# A fitted model's guesses for possibly hypothetical materials (not simulated directly)

crystal & functional & remark & ΔE_form [eV/atom] \\
\hline
amorphous Hf58Sr23Sc19 oxynitride with 18% N & ML-r²SCAN+rVV10 & a learned potential made the glass & -3.3 \\
Ti48S40Ge6Sn6 glass & ML-r²SCAN+rVV10 & a learned potential made the glass & -1.0 \\
Al0.4Si0.37Ca0.23O0.63N0.63 glass & ML-r²SCAN+rVV10 & a learned potential made the glass & -2.2 \\
glassy Co65B20Ta15 & ML-r²SCAN & a learned potential made the glass & 0.0 \\
B2O3–BaO–CaO glass (43.9 mol% B2O3, 36 mol% BaO, 20.1 mol% CaO) & ML-r²SCAN+rVV10 & a learned potential made the glass & -2.9 \\
amorphous Al87Ba13 oxynitride with 90% N & ML-r²SCAN+rVV10 & a learned potential made the glass & -1.5 \\
Ta2O5-ZnO glass (molar ratio 78.6:21.4) & ML-r²SCAN+rVV10 & a learned potential made the glass & -2.9 \\
SiO2–ZrO2–HfO2–Al2O3 glass (33.7 mol% SiO2, 32.6 mol% ZrO2, 25 mol% HfO2, 8.7 mol% Al2O3) & ML-r²SCAN+rVV10 & a learned potential made the glass & -3.4 \\
glassy Zr37Pd23Ge22Ti18 & ML-r²SCAN & a learned potential made the glass & -0.5 \\
ZnO–In2O3–WO3 glass (75.8 mol% ZnO, 9.9 mol% In2O3, 14.3 mol% WO3) & ML-r²SCAN+rVV10 & a learned potential made the glass & -1.8 \\
glassy Ni85P9Si6 (2.551 g/cm3) & ML-r²SCAN+rVV10 & a learned potential made the glass & 0.0 \\
Al2O3–Ta2O5 glass (58 mol% Al2O3, 42 mol% Ta2O5) & ML-r²SCAN+rVV10 & a learned potential made the glass & -3.1 \\
GeO2–ZnO–WO3–SnO2 glass (45 mol% GeO2, 35 mol% ZnO, 15 mol% WO3, 5 mol% SnO2) & ML-r²SCAN+rVV10 & a learned potential made the glass & -1.8 \\
glassy Ti51Ca23Mo18W8 & ML-r²SCAN & a learned potential made the glass & 0.3 \\
SiO2–B2O3–TiO2–Al2O3 glass (54.3 mol% SiO2, 14.2 mol% B2O3, 22.2 mol% TiO2, 9.3 mol% Al2O3) & ML-r²SCAN+rVV10 & a learned potential made the glass & -2.9 \\
Se40Ge35Sb17Ga8 glass & ML-r²SCAN+rVV10 & a learned potential made the glass & -0.1 \\
Ca71N18P11 glass & ML-r²SCAN & a learned potential made the glass & -0.6 \\
a-Si-Hf-O-N (cation ratio Si:Hf = 72:28, N/(N+O) = 0.36) & ML-r²SCAN+rVV10 & a learned potential made the glass & -2.4 \\
C47H16Si37 glass (2.325 g/cm3) & ML-r²SCAN+rVV10 & a learned potential made the glass & 0.2 \\
Te57Ag37Se6 glass & ML-r²SCAN+rVV10 & a learned potential made the glass & 0.0 \\
TiO2–SrO–Al2O3 glass (62.2 mol% TiO2, 35.7 mol% SrO, 2 mol% Al2O3) & ML-r²SCAN+rVV10 & a learned potential made the glass & -3.4 \\
Ga2O3–ZnO–WO3 glass (32.5 mol% Ga2O3, 55.6 mol% ZnO, 11.9 mol% WO3) & ML-r²SCAN+rVV10 & a learned potential made the glass & -1.9 \\
B27H22Si51 glass (2.248 g/cm3) & ML-r²SCAN+rVV10 & a learned potential made the glass & 0.2 \\
TeO2-GeO2 glass (molar ratio 61:39) & ML-r²SCAN+rVV10 & a learned potential made the glass & -1.3 \\